TiAl10Tl8Cs2Ge9O40 in P1, #1 / ML-DFT-HSE06 (remark: without LO-TO splitting) / highest Γ-point phonon frequency 990 1/cm
H11C13NO2 in P2_1, #4 / ML-r2SCAN+rVV10 (remark: without LO-TO splitting) / highest Γ-point phonon frequency 3318 1/cm
MoBa3O6 in P2_1/c, #14 / ML-DFT-r2SCAN (remark: without LO-TO splitting) / highest Γ-point phonon frequency 743 1/cm
VNb2Te4Se2 in P3m1, #156 / ML-r2SCAN+rVV10 (remark: without LO-TO splitting) / highest Γ-point phonon frequency 298 1/cm
Ca4BaO5 in C2/m, #12 / ML-r2SCANh (remark: without LO-TO splitting) / highest Γ-point phonon frequency 499 1/cm
ScGe3Se5 in R-3 / ML-DFT-r2SCAN (remark: without LO-TO splitting) / highest Γ-point phonon frequency 276 1/cm
Hg3Ga2S6 in P21 / ML-DFT-r2SCAN (remark: without LO-TO splitting) / highest Γ-point phonon frequency 369 1/cm
Ag2ScEuFr2F10 in P-1, #2 / ML-DFT-r2SCAN (remark: without LO-TO splitting) / highest Γ-point phonon frequency 507 1/cm
Nb2ZrY2B10 in P-3m1, #164 / ML-DFT-r2SCAN (remark: without LO-TO splitting) / highest Γ-point phonon frequency 806 1/cm
FeGa7Mn4Zr24 in Fm-3m, #225 / ML-DFT-r2SCAN (remark: without LO-TO splitting) / highest Γ-point phonon frequency 257 1/cm
YWN3 in Cmme / ML-DFT-r2SCAN (remark: without LO-TO splitting) / highest Γ-point phonon frequency 1000 1/cm
Mg(H2PO4)2·4H2O in P-1, #2 / ML-r2SCAN+rVV10 (remark: without LO-TO splitting) / highest Γ-point phonon frequency 3758 1/cm
InCuY2Te4 in Cmcm, #63 / ML-DFT-r2SCAN (remark: without LO-TO splitting) / highest Γ-point phonon frequency 189 1/cm
Mn7SiSn2Ge2 in Pmmn, #59 / ML-DFT-r2SCAN (remark: without LO-TO splitting) / highest Γ-point phonon frequency 337 1/cm
YKS2 in R-3m, #166 / ML-PBEsol+U (remark: without LO-TO splitting) / highest Γ-point phonon frequency 280 1/cm
Cu(NO3)2 in P41212 / ML-r2SCAN+U (remark: without LO-TO splitting) / highest Γ-point phonon frequency 1564 1/cm